Surrogate-model predictions

ML-predicted r2SCAN meta-GGA gives vanadium migration by the interstitial mechanism in HfO2 (space group P21/c) (monoclinic, charge +2) a migration barrier of 2.87 eV.